Estimates from a network trained on simulations for known or invented materials (not calculations).

Calculations on amorphous gallium titanium niobium oxide (Ga0.46Ti0.36Nb0.18O1.86) with ML-r2SCAN with HSE06's shift (remark: a learned potential made the glass; this method failed a lab check) yield a predicted Tauc gap of 4.3 eV.
Calculations on SrFe2(TeO3)4 [P2/m] (at 300 K) with ML-r2SCAN+U yield an isotopically pure lattice thermal conductivity of 2.4 W/(m K).
Calculations on Cs2KFe3C6O18 [P-1] with ML-HSE06 hybrid DFT yield a predicted band gap of 2.7 eV.
With ML-r2SCAN+U, we obtain for BiTaWO6 [P42nm] a hole mass of 2.3 m_e.
With ML-r2SCAN+rVV10, we obtain for orthorhombic GeSe(001) deposited on β-Mg2Si(111) (remark: this method failed a lab check) a work of separation of 0.7 J/m².
Calculations on GeAsTe2Se (111) [#36] with ML-r2SCAN+rVV10 yield a surface energy of 0.3 J/m2.
Calculations on amorphous S-Si-Ge (21 at.% Si and 8 at.% Ge, balance S) with ML-r2SCAN+D3 (remark: a learned potential made the glass) yield a predicted gap without tail states of 2.7 eV.
With an ML model of the study of adsorption in HSE06 (starting from r2SCAN's structures), we obtain for Mo15AgP13 (101) [#87] an adsorption energy of H by HSE06 of -0.8 eV.